Estimates, from a fitted model

ML-estimated highest phonon frequency [THz]
SrRh2O6 | 19.2
Sr4Ca2Hg2W3O16 | 25.7
LiFeAs0.95P0.05 | 10.7
Ge2WO5 | 28.9
La1.2Tb1.8AlN0.95 | 12.6
K2Sc6FeSi2B2 | 16.3
MnO4Te | 23.5
Cr2ScSbO6 | 21.9
InO5ScSr2 (Ima2) | 21.3
LuS12 | 16.5
K2MnHfO4 | 19.0
CeMn4Sb12 | 6.21
CeSb12Au4 | 5.35
LiSeZrN | 17.3
ScRh2Si2 | 14.0
Ba2NaBr5 | 4.62
Hg2CrI3Cl2 | 9.94
Sr0.9Ba0.1CrO4 | 28.7
InAsO | 14.6
Ba2MgO3 | 17.6
Sr0.1Ba4.9N3 (P63/mcm) | 13.3
Nd6Mg7Sn3Ge2O26 | 22.7
rhombohedral KBaOF (R3m, rhombohedral) | 9.95
Ta2Hg2O7 | 26.1